compound & space group & functional & remark & result \\
\hline
Mg$_2$NbN$_2$(01$\bar{1}$2) surface & P$\bar{3}$m1, No. 164 & ML-r²SCAN & - & vacuum work function 3.0 eV \\
ReB$_2$ contact to InAlAs$_2$ (110) & - & ML-r²SCAN with HSE06 band edges & this method failed a lab check & φ$_{Bn}$ 0.3 eV \\